K2ThF6 (P321, #150), (10-11) surface, from the bulk band edges
functional: ML-HSE06
ionization potential: 9.95 eV

Sr3Si6O12N2 (P-1), (11-2) surface, from the bulk band edges
functional: ML-HSE06
ionization potential: 7.35 eV

Fe2O3 (iron(III) oxide) (Pbcn, #60), (131) surface, from the bulk band edges
functional: ML-HSE06
ionization potential: 7.55 eV

SrB2S4O16 (C2/c, #15), (001) surface, from the bulk band edges
functional: ML-HSE06
ionization potential: 10.09 eV

OsAs2 (P21/c, #14), (001) surface, from the bulk band edges
functional: ML-HSE06
ionization potential: 5.19 eV

Sr2CaTeO6 (C2/m, #12), (20-1) surface, from the bulk band edges
functional: ML-r²SCAN
ionization potential: 3.79 eV

LiCuTe (P4/nmm), (101) surface, from the bulk band edges
functional: ML-r²SCAN+rVV10
ionization potential: 3.78 eV

tetragonal platinum monosulfide, (102) surface, from the bulk band edges
functional: ML-HSE06
ionization potential: 6.31 eV

elpasolite Cs2KYF6, (110) surface, from the bulk band edges
functional: ML-r²SCAN
ionization potential: 8.22 eV

AgTm(SeO4)2 (C2/m, #12), (10-1) surface, from the bulk band edges
functional: ML-HSE06
remark: 4f levels left out
ionization potential: 8.19 eV

CaZrF6 (calcium hexafluorozirconate) (Fm-3m, #225), (100) surface, from the bulk band edges
functional: ML-r²SCAN
ionization potential: 10.37 eV

BaSr3S4 (P4/mmm), (111) surface, from the bulk band edges
functional: ML-HSE06
ionization potential: 5.07 eV

KPbB5O9 (P21/c, #14), (10-1) surface, from the bulk band edges
functional: ML-HSE06
ionization potential: 7.23 eV

PF3 (Cm), (001) surface, from the bulk band edges
functional: ML-HSE06
ionization potential: 8.56 eV

LaSiAs3 (Pna21, #33), (100) surface, from the bulk band edges
functional: ML-r²SCAN
ionization potential: 4.48 eV

Ni2GeO4 (nickel germanate) (I-42d, #122), (101) surface, from the bulk band edges
functional: ML-r²SCAN
ionization potential: 6.00 eV

Tl6CoS4 (P63mc, #186), (10-10) surface, from the bulk band edges
functional: ML-r²SCAN
ionization potential: 4.12 eV

FeAlGe2O7 (P-1, #2), (010) surface, from the bulk band edges
functional: ML-HSE06
ionization potential: 8.51 eV

BaCa2AgF8 (P-1), (102) surface, from the bulk band edges
functional: ML-HSE06
ionization potential: 7.85 eV

La3Sc2Rh2Au3Se10 (P-4, #81), (103) surface, from the bulk band edges
functional: ML-r²SCAN+rVV10
ionization potential: 4.81 eV

Cu2SeO4 (Fddd, #70), (311) surface, from the bulk band edges
functional: ML-r²SCAN+rVV10
ionization potential: 5.63 eV

TiGa2MoSe6 (Pcca), (100) surface, from the bulk band edges
functional: ML-HSE06
ionization potential: 5.52 eV

V2W2O11 (R-3m, #166), (10-14) surface, from the bulk band edges
functional: ML-HSE06
ionization potential: 9.50 eV

Mn4As2O (I4/mmm, #139), (103) surface, from the bulk band edges
functional: ML-r²SCAN+rVV10
ionization potential: 4.15 eV